Machine-learning estimates, not calculations

According to ML-predicted HSE06, the K-on-Ga substitution and a single In atom replacing Ga on neighbouring sites in β-Ga2O3 has a Fermi-level-dependent binding energy at mid-gap of -0.01 eV. At the ML-predicted HSE06 level, Ca on Ti's site next to Si on Ti's site in rutile TiO2 (remark: shallow levels aren't counted) shows a CBM-referenced depth of ε(0/-2) of 2.7 eV. According to ML-predicted HSE06, Sr replacing a Si atom paired with a vacancy on the Si site in α-quartz SiO2 has a binding energy (positive if they attract) (between neutral defects) of 4.63 eV. According to estimated r2SCAN, Hf-site Re with an adjacent Hf vacancy in charge state -3 in HfO2 (monoclinic) has a hopping barrier for long-range diffusion of 3.56 eV. At the ML-estimated r2SCAN level, Cr migration by the interstitial mechanism in GeO2 in P3121 (α-quartz, charge 0) shows a migration energy of 0.99 eV. According to estimated HSE06, chlorine replacing an oxygen atom paired with sulfur at an oxygen site in bixbyite In2O3 has a neutral-state association energy of 0.1 eV. At the ML-estimated r2SCAN level, the +2 state of mobile interstitial Ti in InGaZnO4 in P2/m (ordered crystalline) shows a hopping barrier for long-range diffusion of 1.19 eV. According to ML-predicted HSE06, one O atom in place of a host As atom with the K interstitial as its nearest neighbour in zinc-blende GaAs (remark: shallow levels aren't counted) has a transition level above valence band (+2/0) of 0.5 eV.